Machine-learning estimates, not calculations

With estimated HSE06, we obtain for interstitial K next to an O interstitial in β-Si3N4 [P63/m] (remark: shallow levels aren't counted) a +1/-1 level relative to the VBM of 1.77 eV.
With ML-estimated HSE06, we obtain for C on the Zn sublattice and a single Na atom replacing Zn on neighbouring sites in zinc-blende ZnS a neutral binding energy of 2.27 eV.